A fitted model's guesses for known or invented materials (not simulated directly)

| formula | space group | system | theory | electron effective mass [m_e] |
|---|---|---|---|---|
| MnCrVF$_{6}$ | C2 | - | ML-r2SCAN+U | 9.5 |
| Gd3O4At | P4/mmm | - | ML-DFT (r2SCAN) | 1.15 |
| KSr$_{2}$AcS$_{4}$ | P2/m | carriers: both | ML-HSE06 with spin-orbit coupling where it matters, over all directions | 0.51 |
| CsAgBe$_{2}$F$_{6}$ | C2/c | - | ML-DFT (r2SCAN) | 0.70 |
| phosphoryl tribromide | Pnma | - | ML-r2SCAN+rVV10 | 1.43 |
| Rb$_{4}$Ta$_{2}$O$_{7}$ | C2 | - | ML-r2SCAN+U | 0.56 |
| Li$_{2}$Sr$_{4}$(O$_{2}$)$_{5}$ | P2$_{1}$/c | - | ML-DFT (r2SCAN) | 1.91 |
| Ba$_{4}$Ca$_{2}$Mg$_{2}$ZnMo$_{3}$N$_{12}$ | Pmmn | - | ML-DFT (r2SCAN) | 1.09 |
| Ba$_{2}$ZnSbP | P2$_{1}$/m | - | ML-DFT (r2SCAN) | 0.75 |
| SrTe$_{2}$ | Pnma | carriers: electrons | ML-HSE06 with spin-orbit coupling where it matters, over all directions | 0.35 |
| SrMgO2 | Pna21 | - | ML-DFT (r2SCAN) | 0.42 |
| P$_{2}$S | Pm | - | ML-r2SCAN+rVV10 | 0.56 |